Machine-learning estimates, not calculations

Compound; Theory; Remark; Work of interfacial separation [J/m²]
Hf3AlN(001) [Cmcm]/MoO2(100) [P42/mnm]; ML-estimated r²SCAN+rVV10; -; 3.06
TaSi2(10-10) [P6422]/YSi(111) [Cmcm]; ML-estimated r²SCAN+rVV10; -; 2.77
VH2(111) [Fm-3m]/NbB(001) [Cmcm]; ML-estimated r²SCAN+rVV10; -; 3.06
Cmcm BaPd(010) on P63/mmc GaSe(0001); ML-estimated r²SCAN+rVV10; this method failed a lab check: work of separation; 0.61